1. LaBiCu2O2Te2 in P4mm: ML-r²SCAN (remark: without LO-TO splitting) highest optical phonon frequency at Γ 397 cm^-1
2. chalcopyrite Ga2SbAs: ML-r²SCAN (remark: without LO-TO splitting) highest optical phonon frequency at Γ 253 cm^-1
3. V2GeCBr2O4 in P1: ML-r²SCAN (remark: without LO-TO splitting) highest optical phonon frequency at Γ 1564 cm^-1
4. Zn3GaAsS3 in Pmm2: ML-r²SCAN+rVV10 (remark: without LO-TO splitting) highest optical phonon frequency at Γ 346 cm^-1